# A fitted model's guesses for known or invented materials (not simulated directly)

According to ML-DFT-r2SCAN, a Ca₅P₃H(101̄2) slab (P6₃/mcm, #193) has a tensile surface stress averaged over directions of 0.12 N/m.